# A fitted model's guesses for materials that may not exist

YPt3Al3 (#11) by ML-DFT-r2SCAN => DOS at E_F 0.389 per eV per atom
Ba3Mn3Al8 (#71) by ML-DFT-r2SCAN => DOS at E_F 0.381 per eV per atom
LaAg6In6 (#71) by ML-DFT-r2SCAN => DOS at E_F 0.276 per eV per atom
ZrGaZn (#11) by ML-DFT-r2SCAN => DOS at E_F 0.369 per eV per atom
LaMgZn6Fe4 (#6) by ML-DFT-r2SCAN => DOS at E_F 0.458 per eV per atom
In3Ge12Sn (P4/mmm) by ML-DFT-r2SCAN => DOS at E_F 0.297 per eV per atom
Ti5Re4 (#164) by ML-DFT-r2SCAN => DOS at E_F 0.74 per eV per atom
Ti3NbV20Sb4 (#123) by ML-DFT-r2SCAN => DOS at E_F 0.91 per eV per atom
HfRuGe (#189) by ML-DFT-r2SCAN => DOS at E_F 0.387 per eV per atom
Sr3Ca2Pb3 (#193) by ML-DFT-r2SCAN => DOS at E_F 0.604 per eV per atom
Mg2TiAlCrPt2Au (#216) by ML-DFT-r2SCAN => DOS at E_F 0.434 per eV per atom
InTi3Zn12 (#123) by ML-DFT-r2SCAN => DOS at E_F 0.446 per eV per atom
YZn4 (#11) by ML-DFT-r2SCAN => DOS at E_F 0.411 per eV per atom
InLaGe2Sb2 (#99) by ML-DFT-r2SCAN => DOS at E_F 0.352 per eV per atom
Au3Pd2Ga2 (#12) by ML-DFT-r2SCAN => DOS at E_F 0.293 per eV per atom
Cu3PdSe4 (P-43m) by ML-DFT-r2SCAN => DOS at E_F 0.75 per eV per atom